To the reader: each result here is what a machine-learned model estimates the named functional would give, not a calculation or measurement. Some random noise has been added.

In surrogate r2SCAN, the best-site segregation energy associated with tellurium on a host lattice site located at the Si(110)/WNi₄ boundary (remark: an idealized interface) is -1.6 eV.
Based on surrogate r2SCAN, the segregation energy (dopant energy at the best interface site minus that inside the semiconductor) for a single silver interstitial at the boundary between Si(110) and a film of RuO₂ (remark: an idealized interface) is estimated at -1.36 eV.
The surrogate r2SCAN prediction for the interface segregation energy of substitutional indium sitting between the VGe₂ film and the Si(110) surface (remark: an idealized interface) is -1.27 eV.
In surrogate r2SCAN, the segregation energy (dopant energy at the best interface site minus that inside the semiconductor) associated with aluminum substituting for Si at the interface of amorphous Hf₀.₇Ga₀.₃O₁.₈₅ on SiGe₃(001) (remark: an idealized interface; a learned potential made the glass) is -0.2 eV.
For the Pt_i defect at the Ge(100) face beneath a layer of Er₅Si₃ (Mn5Si3 type) (remark: an idealized interface), the surrogate r2SCAN interfacial segregation energy is -2.9 eV.
In this work, the segregation energy (best interface site versus semiconductor bulk, negative values favour pile-up) for phosphorus on a host lattice site at the interface of Si(111) with an overlayer of Mo₃P (remark: an idealized interface) at the surrogate r2SCAN level is -0.9 eV.
Going by surrogate r2SCAN, the solute segregation energy (energy with the dopant at its preferred interface site less that with it in the semiconductor) for one silver atom in an interstitial position at the interface of Si(110) with an overlayer of CoSi₂ (remark: an idealized interface) should be -1.4 eV.
Q: What is the surrogate r2SCAN energy of segregation (dopant at the optimal interface site minus dopant in the semiconductor) for the Li/Ge(100) interface with an extra fluorine atom between lattice sites (remark: an idealized interface)? A: -1.9 eV.
Surrogate r2SCAN segregation energy (dopant energy at the best interface site minus that inside the semiconductor) for carbon on the Si sublattice at the junction of Sb (arsenic type) and Si(100) (remark: an idealized interface): about 0.1 eV.
Evaluating the best-site segregation energy for interstitial tantalum at the interface of SiGe(100) with an overlayer of V₂Ga₅ (relaxed from COD 9008112) (remark: an idealized interface) with surrogate r2SCAN gives -2.1 eV.
For interstitial sulfur at the interface that Si(111) forms with Cr (remark: an idealized interface), the dopant segregation energy expected from surrogate r2SCAN is about -1.5 eV.
In this work, the energy of segregation (dopant at the optimal interface site minus dopant in the semiconductor) for substitutional selenium located at the Si(100)/LaGe (relaxed from COD 7222537) boundary (remark: an idealized interface) at the surrogate r2SCAN level is -3.7 eV.
For substitutional silicon on the Ge site located at the Ge(111)/TiGe₂ boundary (remark: an idealized interface), surrogate r2SCAN gives the bulk-to-interface segregation energy as 0.16 eV.
The surrogate r2SCAN number for the segregation energy (final minus initial energy as the dopant leaves the semiconductor interior for the best interface site) of the carbon-on-Si substitution at the Si(110) face beneath a layer of ErBi (remark: an idealized interface) is about -1.15 eV.
